Surrogate-model predictions

formula; method; remark; work of separation [J/m²]
Zr2Se(010) (Pnnm)/Cu2MgSiS4(010) (Pmn21) interface; estimated r2SCAN+rVV10; this method failed a lab check: work of separation; 1.61
Fm-3m Pt(110) on R-3m Al4C3(0001); estimated r2SCAN+rVV10; this method failed a lab check: work of separation; 2.89
Nb4N5(001) (I4/m)/Ag2BaSnS4(001) (I222) interface; estimated r2SCAN+rVV10; this method failed a lab check: work of separation; 0.96
NbSe2(0001) (P63/mmc)/PtTe(0001) (R-3m) interface; estimated r2SCAN+rVV10; -; 0.43
Pd3B(010) (Pnma)/SrPd5(0001) (P6/mmm) interface; estimated r2SCAN+rVV10; -; 2.94
Fe(100) (Im-3m)/Au(100) (Fm-3m) interface; estimated r2SCAN+rVV10; -; 4.08
Fm-3m Co2FeSi(110) on Fm-3m CaF2(110); estimated r2SCAN+rVV10; this method failed a lab check: work of separation; 1.18
YSi(010) (Cmcm)/Zr(0001) (P63/mmc) interface; estimated r2SCAN+rVV10; -; 2.3
Zn(0001) (P63/mmc)/PtSi(100) (Pnma) interface; estimated r2SCAN+rVV10; -; 2.02
interface between Y(0001) and Mo5Si3(101); estimated r2SCAN+rVV10; this method has passed no lab check, and failed one on pairs that react; 3.55
Cr(100) (Im-3m)/NdGa2(10-12) (P6/mmm) interface; estimated r2SCAN+rVV10; -; 2.78
Sn(101) (I41/amd)/Ta6S(10-1) (C2/c) interface; estimated r2SCAN+rVV10; -; 2.39